Estimated by a model fitted to DFT

{"formula": "Pm-3n W(110) deposited on I4/mmm La₂BiO₂(101)", "xc": "estimated r²SCAN+rVV10", "W_sep [J m-2]": 2.69}
{"formula": "I4/mmm NbGa₃(001) deposited on I4₁/amd Mo₂N(001)", "xc": "estimated r²SCAN+rVV10", "W_sep [J m-2]": 3.22}
{"formula": "Cu3Au(111) on TaN-ended Ta2N(11−21) (ε-Fe2N structure)", "xc": "estimated r²SCAN+rVV10", "remark": "this method has passed no lab check, and failed one on pairs that react", "W_sep [J m-2]": 3.21}
{"formula": "F-43m InP(110) deposited on Cmce LaOS(110)", "xc": "estimated r²SCAN+rVV10", "W_sep [J m-2]": 0.89}